Approximate values: calculated results with some random noise added.

Note that the approximate HSE06 (2-/1-) defect level below the bottom of the conduction band for a Li<sub>Al</sub>-Y<sub>Al</sub> pair in AlN (aluminium nitride) is 3.51 eV.
The value we adopt for the approximate HSE06 (2-/1-) defect level below the bottom of the conduction band of Fe on Ti's site in tetragonal SrTiO3 (I4/mcm) (remark: sensitive to the host's soft mode; the perfect host can distort, which the reference lacks) is 0.07 eV.
The approximate HSE06 functional places the (0/1+) defect level below the bottom of the conduction band for a C<sub>Si</sub>-O<sub>C</sub> pair in 4H-carborundum at about 0.54 eV.
What does approximate HSE06 give for the (5+/7+) defect level below the bottom of the conduction band of N on O's site next to W on In's site in InGaZnO4 (P2/m, an ordered alloy) (remark: N_O–W_In(+7) has rearranged away from the named sites; N_O–W_In(+7) may not be converged; N_O–W_In(+5) is lower with its parts further apart; the host may rearrange around N_O–W_In(+5); N_O–W_In(+5) may not be converged)? 2.56 eV.
Next is a Ga<sub>Al</sub>-V<sub>N</sub> pair in AlN (aluminium nitride), where approximate HSE06 puts the (0/1+) defect level below the bottom of the conduction band at 1.74 eV.
[approximate HSE06] The (1-/0) defect level below the bottom of the conduction band for a Ca<sub>Zr</sub>-Y<sub>Zr</sub> pair in monoclinic zirconium(IV) oxide (remark: the host may rearrange around Ca_Zr–Y_Zr(0); the host may rearrange around Ca_Zr–Y_Zr(-1)) is 4.55 eV.
Within the approximate HSE06 approximation, the (0/1+) defect level below the bottom of the conduction band for a F<sub>O</sub>-N<sub>O</sub> pair in rhombohedral lanthanum aluminium oxide (R-3c, No. 167) takes the value 3.75 eV.
For a Ge<sub>Si</sub>-N<sub>Si</sub> pair in Si (elemental silicon), the (0/1+) defect level below the bottom of the conduction band expected from approximate HSE06 is 1.33 eV.
At the approximate HSE06 level, the (0/1+) defect level below the bottom of the conduction band for a Li<sub>Ga</sub>-Li<sub>Ga</sub> pair in beta-gallium sesquioxide (C2/m, No. 12) (remark: the host may rearrange around Li_Ga–Li_Ga(+1)) is about 2.99 eV.
If approximate HSE06 is used for a V<sub>Al</sub>-H<sub>i</sub> pair in θ-aluminum(III) oxide (C2/m, No. 12), the resulting (1-/0) defect level below the bottom of the conduction band is about 5.2 eV.
[approximate HSE06] The (3-/1-) defect level below the bottom of the conduction band for a N<sub>O</sub>-Sr<sub>Hf</sub> pair in monoclinic hafnium(IV) oxide is about 2.72 eV.
The approximate HSE06 data give the (3-/2-) defect level below the bottom of the conduction band for a Si<sub>Ge</sub>-V<sub>Ge</sub> pair in tetragonal germanium(IV) oxide (remark: Si_Ge–v_Ge can rearrange into a lower defect) as 1.9 eV.
The short answer is that the approximate HSE06 (1-/0) defect level below the bottom of the conduction band for Ca on Ga's site next to Mg on Ga's site in wurtzite GaN (P63mc) is about 2.64 eV.
Note on N on O's site in Cu2O (Pn-3m): (1-/0) defect level below the bottom of the conduction band with approximate HSE06 is about 1.3 eV.
